compound; theory; remark; W_sep (unrelaxed) [J m-2]
AlSn on amorphous SiO2; ML-r2SCAN meta-GGA; a learned potential made the glass; 0.26